Estimated by a model fitted to DFT

Calculations on hafnium-vacancy-assisted migration of hafnium-site iron in polar orthorhombic HfO2 (q=0) with ML-predicted HSE06 yield a migration barrier of 3 eV.